Estimates for ideal, clean interfaces

Task: estimate the estimated r2SCAN+rVV10 result for cubic RuAl(100) on an orthorhombic Pd3Te2(110) substrate.
Answer: ideal work of separation (W_sep) 3.53 J/m2

Task: estimate the estimated r2SCAN+rVV10 result for Cmcm Hf3AlN(021) on Pnma NiGe(011).
Answer: ideal work of separation (W_sep) 3.65 J/m2

Q: What does estimated r2SCAN+rVV10 give for P213 CoSi(111) on P63/mmc Zr(10-11)?
A: The ideal work of separation (W_sep) is 4.65 J/m2.

Task: estimate the estimated r2SCAN+rVV10 result for orthorhombic CrB(010) on a rhombohedral AgInO2(01-12) substrate (remark: this method failed a lab check: work of separation).
Answer: ideal work of separation (W_sep) 2.29 J/m2

Q: What does estimated r2SCAN+rVV10 give for cubic TiC(100) on a hexagonal LiO(10-10) substrate (remark: this method failed a lab check: work of separation)?
A: The ideal work of separation (W_sep) is 1.05 J/m2.

Task: estimate the estimated r2SCAN+rVV10 result for cubic GaAs(100) on an orthorhombic PdP2O6(010) substrate.
Answer: ideal work of separation (W_sep) 0.68 J/m2

Task: estimate the estimated r2SCAN+rVV10 result for cubic Ge(110) on an orthorhombic LaScO3(100) substrate.
Answer: ideal work of separation (W_sep) 1.39 J/m2

Task: estimate the estimated r2SCAN+rVV10 result for W(110) deposited on V-ended A15-structured V3Si(111) (remark: this method has passed no lab check, and failed one on pairs that react).
Answer: separation work 5.07 J/m2

Task: estimate the estimated r2SCAN+rVV10 result for R-3m Y2C(0001) on I4/mmm Gd2BiO2(103).
Answer: ideal work of separation (W_sep) 2.15 J/m2

Task: estimate the estimated r2SCAN+rVV10 result for Imm2 Cu2GeTe3(010) on P63/mmc Hf(10-11).
Answer: ideal work of separation (W_sep) 2.47 J/m2

Q: What does estimated r2SCAN+rVV10 give for tetragonal SrNb4O6(001) on a cubic CaSe(100) substrate (remark: this method failed a lab check: work of separation)?
A: The ideal work of separation (W_sep) is 1.48 J/m2.

Q: What does estimated r2SCAN+rVV10 give for Pm-3m Sc3InN(100) on P43212 ZnP2(001) (remark: this method failed a lab check: work of separation)?
A: The ideal work of separation (W_sep) is 1.73 J/m2.

Q: What does estimated r2SCAN+rVV10 give for Y(0001) deposited on pseudobrookite-structured Ta3N5(110) (remark: this method failed its lab check)?
A: The separation work is 2.65 J/m2.

Task: estimate the estimated r2SCAN+rVV10 result for orthorhombic ScSi(001) on an orthorhombic NiSi(001) substrate.
Answer: ideal work of separation (W_sep) 2.85 J/m2

Task: estimate the estimated r2SCAN+rVV10 result for Pm-3m YPd3(100) on R-3m GaGeTe(0001) (remark: this method failed a lab check: work of separation).
Answer: ideal work of separation (W_sep) 1.22 J/m2

Task: estimate the estimated r2SCAN+rVV10 result for Fd-3m TiW(110) [bcc (110)] on Pm-3m VIr3(110).
Answer: ideal work of separation (W_sep) 5.76 J/m2